A fitted model's guesses (not calculations).

ScBi₃S₆ [P2₁/m, No. 11], Bi–Sc exchange defect, charge: 0 / ML-r²SCAN+rVV10 / energy cost of swapping two nearby atoms: 0.25 eV
Mo₂Se₃S [P3m1, No. 156], S–Se exchange defect, charge: 0 / ML-r²SCAN+rVV10 / energy cost of swapping two nearby atoms: -0.11 eV
Be9Hg3Te4Se14 [P1], Be and Hg on each other's sites, charge: 0 / ML-r²SCAN+rVV10 / energy cost of swapping two nearby atoms: 0.07 eV
Ti₂FeSiTc₂ [P4/mcc, No. 124], Fe–Ti exchange defect, charge: 0 / ML-DFT-r2SCAN / energy cost of swapping two nearby atoms: 0.84 eV
KBaTaS₄ [P2₁/m, No. 11], Ba–K exchange defect, charge: 0 / ML-r²SCAN+rVV10 / energy cost of swapping two nearby atoms: 0.57 eV
La₇O₅F₁₁ [C2, No. 5], F–O exchange defect, charge: 0 / ML-DFT-r2SCAN / energy cost of swapping two nearby atoms: 0.10 eV
Nd3InS6 [Pnnm], S and In on each other's sites, charge: 0 / ML-r²SCAN+rVV10 / energy cost of swapping two nearby atoms: 3.86 eV
RuGa₃ [P4₂/mnm, No. 136], Ga–Ru exchange defect, charge: 0 / ML-DFT-r2SCAN / energy cost of swapping two nearby atoms: 3.98 eV